Output of a DFT surrogate (not first-principles results).

In$_{2}$Pt$_{9}$Ac [P4/mmm, no. 123] was studied in ML-r2SCAN, where its ω$_{p}$ equals 3.55 eV. In$_{3}$Pt [Pnma, no. 62] was studied in ML-r2SCAN, where its ω$_{p}$ equals 4.93 eV. Sc6NiSb2 [P-62m] was studied in ML-r2SCAN, where its ω$_{p}$ equals 2.25 eV. Co$_{2}$PrAs$_{2}$ [I4/mmm, no. 139] was studied in ML-r2SCAN, where its ω$_{p}$ equals 4.05 eV. Within ML-r2SCAN, Cu3Ga3Al [P-3m1] is found to have a plasma energy ħω_p (r2SCAN) of 6.95 eV. Within ML-r2SCAN, Ga$_{3}$YCu$_{4}$ [I$\bar{4}$3d, no. 220] is found to have an ω$_{p}$ of 4.75 eV. Within ML-r2SCAN, Ni$_{4}$Fe$_{2}$Al$_{10}$Nb$_{2}$Zr [I4/mmm, no. 139] is found to have an ω$_{p}$ of 2.55 eV. GaCuMgSc [F$\bar{4}$3m, no. 216] was studied in ML-r2SCAN, where its ω$_{p}$ equals 5.47 eV. Au$_{4}$Ag$_{5}$Ni$_{6}$Cu$_{2}$Ba$_{2}$ [P2/m, no. 10] was studied in ML-r2SCAN, where its ω$_{p}$ equals 3.40 eV. In$_{4}$BaGe$_{2}$ [P4$_{2}$/mnm, no. 136] was studied in ML-r2SCAN, from the Fermi surface, where its mean plasma frequency equals 4.25 eV. Within ML-r2SCAN, Ca$_{2}$Zn$_{17}$Si$_{3}$W$_{7}$ [P4/m, no. 83] is found to have an ω$_{p}$ of 2.60 eV. Within ML-r2SCAN, Ir$_{5}$W$_{5}$Zn$_{2}$ [C2/m, no. 12] is found to have an ω$_{p}$ of 3.69 eV. Within ML-r2SCAN+rVV10, La$_{6}$As$_{3}$PS$_{2}$ [C2/m, no. 12] is found to have an ω$_{p}$ of 3.69 eV. PdZn$_{2}$ [P$\bar{3}$m1, no. 164] was studied in ML-r2SCAN, where its ω$_{p}$ equals 7.72 eV. Within ML-r2SCAN, AuSnAlMnHo [I$\bar{4}$2m, no. 121] is found to have an ω$_{p}$ of 2.69 eV. Within ML-r2SCAN+rVV10, Sn$_{2}$Ge$_{2}$Sb$_{5}$ [R3m, no. 160] is found to have an ω$_{p}$ of 3.60 eV.